Values estimated by a neural network for possibly hypothetical materials

Compound & Space group & Functional & Predicted band gap E$_g$ [eV] \\
\hline
Ba$_2$SeO$_5$ & No. 107 & ML-HSE06 & 3.84 \\
Zr$_4$Al$_3$Fe$_2$SbPd$_2$ & No. 122 & ML-HSE06 & 0.74 \\